Approximate values from a learned model (not first-principles results).

## orthorhombic La₃YNbB [Imma, orthorhombic]
ML-r2SCAN results
bulk modulus: 39.8 GPa

## NbTcBe4 [F-43m]
ML-r2SCAN results
bulk modulus: 193 GPa

## rhombohedral Zr₂MgNi₉ [R3m, rhombohedral]
ML-r2SCAN results
estimated band-gap energy: 0.00 eV

## tetragonal Zn₂SiTe₄ [I-42m, tetragonal], temperature: 300
ML-r2SCAN results
directionally averaged lattice thermal conductivity κl at 300 K for a monoisotopic composition (Peierls–Boltzmann equation, r2SCAN): 5.4 W/m-K

## tetragonal NbMnNi₁₄ [P4/mmm, tetragonal]
ML-r2SCAN results
estimated band-gap energy: 0.00 eV

## Rb2CdI4 [P21/m], (010) surface, from the bulk band edges
ML-r2SCAN+rVV10 results
ionization energy: 6.25 eV

## trigonal ordered Ba₁.₅Sr₀.₅LuBiO₆ [P3m1, trigonal]
ML-r2SCAN results
estimated band-gap energy: 1.95 eV

## nickel germanide (011) contact to rubidium auride (100)
ML-r2SCAN+rVV10 with HSE06 band edges results
remark: this method failed a lab check
n-type Schottky barrier height: 0.03 eV